Estimates for ideal, clean interfaces

We ran estimated r2SCAN+rVV10 on Mo₃Ge (100) [Pm-3n] on top of TiN (100) [Fm-3m] and found that its ideal work of separation is 2.33 J/m². When Pd₇Se₄ (110) [P2₁2₁2] on top of MoS₂ (0001) [P6₃/mmc] is calculated with estimated r2SCAN+rVV10 (remark: this method failed a lab check: work of separation), the ideal work of separation is 0.72 J/m². When Au(001) on HfSi(111) (FeB structure) is calculated with estimated r2SCAN+rVV10 (remark: this method has passed no lab check, and failed one on pairs that react), the ideal work of separation is 2.95 J/m². When HfMo₂ (100) [Fd-3m] on top of Ta₂AlC (0001) [P6₃/mmc] is calculated with estimated r2SCAN+rVV10, the ideal work of separation is 5 J/m². When Pm-3m KHgF3(100) on Cmcm CsCuO(100) is calculated with estimated r2SCAN+rVV10, the ideal work of separation is 1.27 J/m². We ran estimated r2SCAN+rVV10 on TiRe (111) [Pm-3m] on top of NbAs (103) [I4₁md] and found that its ideal work of separation is 3.6 J/m². We ran estimated r2SCAN+rVV10 on Pnma TiB(001) on P213 CoSi(100) and found that its ideal work of separation is 3.93 J/m². When LaCu₂ (10-11) [P6/mmm] on top of ZnGeN₂ (100) [Pna2₁] is calculated with estimated r2SCAN+rVV10 (remark: this method failed a lab check: work of separation), the ideal work of separation is 2.8 J/m². When Mo₅Si₃ (100) [I4/mcm] on top of SiO₂ (001) [P4₁2₁2] is calculated with estimated r2SCAN+rVV10 (remark: this method failed a lab check: work of separation), the ideal work of separation is 2.4 J/m². We ran estimated r2SCAN+rVV10 on F-43m GaP(100) on Fm-3m K2SiF6(110) and found that its ideal work of separation is 0.27 J/m². When BaGeF₆ (01-12) [R-3m] on top of AlAs (110) [F-43m] is calculated with estimated r2SCAN+rVV10, the ideal work of separation is 0.47 J/m². When IrO₂ (101) [P4₂/mnm] on top of SrNb₂O₆ (101) [P2₁/c] is calculated with estimated r2SCAN+rVV10 (remark: this method failed a lab check: work of separation), the ideal work of separation is 1.45 J/m². When SrTe (100) [Fm-3m] on top of BaI₂ (100) [Pnma] is calculated with estimated r2SCAN+rVV10, the ideal work of separation is 0.37 J/m². We ran estimated r2SCAN+rVV10 on R-3 ScCl3(0001) on I-42d AgAlTe2(103) and found that its ideal work of separation is 0.17 J/m². When CoSn (0001) [P6/mmm] on top of V₃S (101) [I-42m] is calculated with estimated r2SCAN+rVV10, the ideal work of separation is 4.05 J/m². We ran estimated r2SCAN+rVV10 on LiGa (110) [Fd-3m] on top of BaZrO₃ (110) [Pm-3m] (remark: this method failed a lab check: work of separation) and found that its ideal work of separation is 1.38 J/m². We ran estimated r2SCAN+rVV10 on Pt₂Ge (11-21) [P-62m] on top of LaPd₃ (111) [Pm-3m] and found that its ideal work of separation is 2.92 J/m². When V (110) [Im-3m] on top of ZnF₂ (110) [P4₂/mnm] is calculated with estimated r2SCAN+rVV10 (remark: this method failed a lab check: work of separation), the ideal work of separation is 1.88 J/m². When SrO-terminated SrTiO₃ (001) with an Ir (111) overlayer is calculated with estimated r2SCAN+rVV10 (remark: this method failed a lab check: a work of adhesion's change between two substrates), the ideal work of separation is 0.96 J/m². We ran estimated r2SCAN+rVV10 on CaTiO₃ (001) with an Os (0001) overlayer (remark: this method failed a lab check: a work of adhesion's change between two substrates) and found that its ideal work of separation is 1.51 J/m². We ran estimated r2SCAN+rVV10 on Fe₄N (100) [Pm-3m] on top of Pd₇Se₄ (010) [P2₁2₁2] and found that its ideal work of separation is 3.59 J/m². We ran estimated r2SCAN+rVV10 on HfRu (110) [Pm-3m] on top of NbGa₃ (101) [I4/mmm] and found that its ideal work of separation is 3.78 J/m². We ran estimated r2SCAN+rVV10 on Fm-3m Ir(111) on Pm-3m TmAu(111) and found that its ideal work of separation is 3.86 J/m². When I41/amd MoB(001) on P63mc AlN(10-10) is calculated with estimated r2SCAN+rVV10 (remark: this method failed a lab check: work of separation), the ideal work of separation is 2.24 J/m². When C2/m Al2O3(100) on F-43m BeTe(100) is calculated with estimated r2SCAN+rVV10, the ideal work of separation is 0.88 J/m². When BaO₂ (001) [I4/mmm] on top of CuGaO₂ (01-12) [R-3m] is calculated with estimated r2SCAN+rVV10, the ideal work of separation is 0.55 J/m². We ran estimated r2SCAN+rVV10 on Fm-3m Ag(100) on P-3m1 HfS2(0001) (remark: this method failed a lab check: work of separation) and found that its ideal work of separation is 0.79 J/m². When NbIr₃ (110) [Pm-3m] on top of NiGe (101) [Pnma] is calculated with estimated r2SCAN+rVV10, the ideal work of separation is 4.24 J/m². We ran estimated r2SCAN+rVV10 on I-42d CuGaSe2(110) on Pnma Sb2S3(100) and found that its ideal work of separation is 0.27 J/m². We ran estimated r2SCAN+rVV10 on LaBO₃ (011) [Pnma] on top of NdBO₃ (011) [Pnma] and found that its ideal work of separation is 2.16 J/m². We ran estimated r2SCAN+rVV10 on TmTl (110) [Pm-3m] on top of ZrGe₂ (010) [Cmcm] and found that its ideal work of separation is 2.43 J/m². We ran estimated r2SCAN+rVV10 on BaTe (100) [Fm-3m] on top of SnO₂ (100) [P4₂/mnm] and found that its ideal work of separation is 0.83 J/m².